Rough figures, taken from calculations and perturbed at random

* SiC in F-43m, vacancy-mediated Ga diffusion, 3C, on Si's site, paired with a vacancy of Si, charge -2, unpaired electrons: 3: approximate HSE06 (remark: The lowest form has the vacancy as far from the guest as the definition allows, so they may repel, and be kept together only by the definition; If the spin changes on the way, to 1 unpaired electrons, the barrier in r2SCAN could be as low as 3.69 eV; If the spin changes on the way, to 1 unpaired electrons, the barrier in HSE06 could be as low as 3.60 eV) long-range migration barrier (in all three dimensions) 3.67 eV
* α-quartz SiO2, C_Si substitutional defect directly beside Na at an interstitial site: approximate HSE06 (remark: C_Si–Na_i can rearrange into a lower defect) thermodynamic charge transition level (+2/+1) from the valence band 0.25 eV
* ZrO2, Ga interstitial in charge state +1, monoclinic: approximate r2SCAN migration energy (along [1 0 1]) 2.54 eV
* monoclinic HfO2 in P21/c, Si on the Hf site next to an O vacancy: approximate HSE06 pair binding energy at total charge -1 1.07 eV
* rhombohedral LaAlO3, F in place of one O atom next to a vacancy on the O site: approximate HSE06 energy of the +2/+1 transition above the valence band top 3.81 eV
* 2H-WSe2 in P63/mmc, single Nb atom replacing W as a nearest neighbour of N substituting for Se: approximate HSE06 position of the 0/-1 level above the VBM 0.55 eV
* wurtzite GaN, interstitial N: approximate HSE06 transition level above valence band (+2/+1) 0.28 eV
* germanium, S_Ge substitutional defect in the first coordination shell of Sb on the Ge sublattice: approximate HSE06 neutral complex dissociation energy 1.12 eV